Estimated by a model fitted to DFT

compound; symmetry; system; method; remark; result
α-quartz SiO2; -; Zn in place of one Si atom next to a F interstitial; ML-predicted HSE06; shallow levels aren't counted; +1/0 thermodynamic level (from VBM) 0.68 eV
4H-SiC; -; Au on Si's site next to a vacancy of C; ML-predicted HSE06; shallow levels aren't counted; position of the 0/-1 level above the VBM 1.71 eV
θ-Al2O3; -; Hf at an Al site next to an extra, interstitial K atom; surrogate HSE06; shallow levels aren't counted; energy of the +2/0 transition above the valence band top 4.98 eV
monoclinic ZrO2; -; I_O-K_i pair; ML-predicted HSE06; shallow levels aren't counted; ε(+4/+2) − E_V 0.61 eV
A-La2O3; -; Zn_La-V_O complex; estimated HSE06; shallow levels aren't counted; E(-3/-4) − E_VBM 5.13 eV
wurtzite GaN; P63mc; 1NN complex of the Ba_Ga substitutional defect with substitutional Sc on the Ga site; estimated HSE06; shallow levels aren't counted; E(0/-1) − E_VBM 1.04 eV
monoclinic HfO2; -; O vacancy beside a Hf_O substitution; estimated HSE06; shallow levels aren't counted; -1/-2 thermodynamic level (from VBM) 5 eV
β-Ga2O3; -; nearest-neighbour pair of a single Mo atom replacing Ga and Mg substituting for Ga; ML-HSE06; shallow levels aren't counted; position of the +1/0 level above the VBM 2.45 eV